Estimated by a model fitted to DFT

Crystal  System  Theory  Migration barrier [eV]
θ-Al2O3  interstitial Au (Au_i) diffusion, q=+3  ML-HSE06  1.24